# A fitted model's guesses for materials that may not exist (not calculations)

Within ML-r²SCAN with HSE06's shift, amorphous Si12Na5Se75Sn8 (remark: a learned potential made the glass; this method failed a lab check) is found to have an estimated Tauc gap of 1.4 eV. Within ML-r²SCAN with HSE06 band edges, the interface between Zr$_{3}$Au and ZnS(110) (remark: this method failed a lab check) is found to have an electron barrier of 1.0 eV. Fm-3m Rb2Te(110) on R-3m RbPrSe2(10-11) was studied in ML-r²SCAN+rVV10 with HSE06 band edges (remark: 4f levels left out), where its valence offset (film less substrate) equals 0.5 eV. Within ML-DFT (r2SCAN), LaZnPtAu$_{3}$ [P3m1, No. 156] is found to have a plasma energy in r2SCAN of 4.4 eV. Within ML-r²SCAN+rVV10, hexagonal YSi$_{2}$(11-20)/β-BaCu$_{4}$S$_{3}$(011) (remark: this method failed a lab check) is found to have a work of separation of 1.2 J/m². Within ML-r²SCAN+rVV10 with HSE06 band edges, face-centered cubic Au(110)/cubic SrO(100) (remark: this method failed a lab check) is found to have an electron barrier of 2.7 eV. Within ML-DFT (r2SCAN), CdV on amorphous SiO2 (remark: a learned potential made the glass; this method failed a lab check) is found to have an effective work function of 3.8 eV. a Sr$_{3}$Hf/a-HfO$_{2}$ gate stack was studied in ML-DFT (r2SCAN) (remark: a learned potential made the glass; this method failed a lab check), where its effective work function equals 3.2 eV. Within ML-DFT (r2SCAN), glassy Si$_{0.97}$Zn$_{0.03}$O$_{1.97}$ (remark: a learned potential made the glass) is found to have a static dielectric constant of 3.9. Within ML-r²SCAN+U, NiPdO$_{3}$ [R3c, No. 161] is found to have a formation energy of -0.8 eV/atom. Na$_{2}$MgGeO$_{4}$ [Pmn2$_{1}$, No. 31] was studied in ML-HSE06, on the structure from r²SCAN+U, where its electronic permittivity equals 2.5. Within ML-hybrid DFT (HSE06), AgAlO$_{2}$ (110) [I-42d, No. 122] (from the bulk band edges) is found to have an ionization energy of 7.0 eV.